According to ML-r2SCAN+rVV10, C₇H₁₃NO₂S₂ in P2₁ has an electron band mass of 5.8 m_0.
At the ML model of a dielectric-dependent hybrid + SOC level, the interface of La₀.₅Bi₀.₅Al₀.₅Sc₀.₅O₃ with AgSbO₃ on SmScO₃(001) (remark: this method failed a lab check) shows a barrier height for holes going from La₀.₅Bi₀.₅Al₀.₅Sc₀.₅O₃ to AgSbO₃ of -0.06 eV.